Estimates from a network trained on simulations for possibly hypothetical materials:

Formula & Symmetry & System & Theory & Remark & Result \\
\hline
Si2N2O(110) covered by Pt3Sn(111) & - & - & ML-r²SCAN+rVV10 & this method failed a lab check & interface separation energy 1.9 J/m^2 \\
tetragonal Sr2Cu4Mg3Si & No. 139 & - & ML-r2SCAN & - & shear modulus μ 21 GPa \\
hexagonal aluminum (Al) & No. 194 & dilute limit of Pd doping & ML-r2SCAN & - & heat of solution with respect to the pure elemental solute -1.4 eV \\
orthorhombic Ca2LaRh & No. 63 & Ca_La + La_Ca antisite pair, charge: 0 & ML-r2SCAN & - & defect formation energy E_form of a closely spaced antisite pair 0.2 eV \\